Estimates, from a fitted model

For each compound: ML-estimated Debye temperature [K]; ML-estimated modulus of compression [GPa]
Mg₉Al₇Sb₃As₁₀: 304 55
Bi₃PdRh: 151 72
La0.8Nd0.2Cu0.4Te2: 210 55
Pr₀.₉₈In₀.₀₈₁Sb₀.₇₂₉Te₁.₂₁: 215 59
Fe₄CoSi₅: 636 197
Si₃.₈₄Sn₀.₁₆P₄Ru: 554 119
Nd1.94Y0.06CoB10: 735 185
HfRhGe₀.₀₃Si₀.₉₇: 339 194
YbY₂Mg₂: 221 35.7
Na₃Zn₂SbO₆: 477 103
DyNiN: 349 155
ZrZnP: 408 110
AsMo3 (Pm-3n): 414 238
Mn₀.₄H₀.₆: 534 94
AuAlO2: 428 203
Ho2Co6Cd19 (C2/m): 231 80